A fitted model's guesses for materials that may not exist (not simulated directly)

compound & symmetry & case & functional & result \\
\hline
Ra2CdMoO6 & No. 18 & temperature: 300 & ML-r²SCAN & mean lattice thermal conductivity with one isotope of each element at 300 K by the Boltzmann equation in r2SCAN 1.58 W/(m K) \\
CdGa4As4S & No. 160 & evaluated at temperature T = 300 K & ML-r²SCAN & isotopically pure lattice thermal conductivity 16.6 W/(m K) \\
TaNbCd4Bi2S12 & No. 20 & evaluated at temperature T = 300 K & ML-r²SCAN & isotopically pure lattice thermal conductivity 0.78 W/(m K) \\
Ni4Nb2O9 & No. 165 & evaluated at temperature T = 300 K & ML-r2SCAN+U & isotopically pure lattice thermal conductivity 7.4 W/(m K) \\
La3AsSe6 & No. 55 & evaluated at temperature T = 300 K & ML-r²SCAN & isotopically pure lattice thermal conductivity 0.98 W/(m K) \\
VO(PO4) & No. 44 & temperature: 300 & ML-r²SCAN & mean lattice thermal conductivity with one isotope of each element at 300 K by the Boltzmann equation in r2SCAN 6.1 W/(m K) \\
LiMgAlW3O12 & No. 33 & temperature: 300 & ML-r²SCAN & mean lattice thermal conductivity with one isotope of each element at 300 K by the Boltzmann equation in r2SCAN 2.03 W/(m K) \\
P4S5 & No. 4 & evaluated at temperature T = 300 K & ML-r²SCAN & isotopically pure lattice thermal conductivity 1.95 W/(m K) \\
Rb2Nb2P2S11 & No. 11 & temperature: 300 & ML-r2SCAN+rVV10 & mean lattice thermal conductivity with one isotope of each element at 300 K by the Boltzmann equation in r2SCAN 0.48 W/(m K) \\
TaLuO4 & No. 141 & - & ML-r²SCAN & mean lattice thermal conductivity with one isotope of each element at 300 K by the Boltzmann equation in r2SCAN 5.8 W/(m K) \\
PtAl2Se4 & No. 87 & temperature: 300 & ML-r2SCAN+rVV10 & mean lattice thermal conductivity with one isotope of each element at 300 K by the Boltzmann equation in r2SCAN 9.5 W/(m K) \\
BaFe2RuSeS5 & No. 2 & temperature: 300 & ML-r²SCAN & mean lattice thermal conductivity with one isotope of each element at 300 K by the Boltzmann equation in r2SCAN 1.98 W/(m K) \\